Rough figures, taken from calculations and perturbed at random

Task: estimate the approximate HSE06 result for a vacant La site adjacent to F occupying one O site in hexagonal La2O3 (remark: F_O–v_La can rearrange into a lower defect).
Answer: binding energy (attraction positive) for F_O(+1) + v_La(-3) → F_O–v_La(-2) 0.48 eV

Task: estimate the approximate HSE06 result for Sn substituting for In paired with a single Ga atom replacing In at nearest-neighbour distance in bixbyite In2O3 (Ia-3).
Answer: binding energy (positive if they attract) (between neutral defects) 0.02 eV

Task: estimate the approximate HSE06 result for a single F atom replacing O next to one Sn atom in place of a host Si atom in α-quartz SiO2 (remark: the host may rearrange around F_O–Sn_Si(-1)).
Answer: energy gain upon F_O(-1) + Sn_Si(0) → F_O–Sn_Si(-1) 2.83 eV

Q: What does approximate HSE06 give for the nearest-neighbour configuration of a single La atom replacing Al and La on the Al sublattice in α-Al2O3?
A: The binding energy with pair and constituents neutral is 0.28 eV.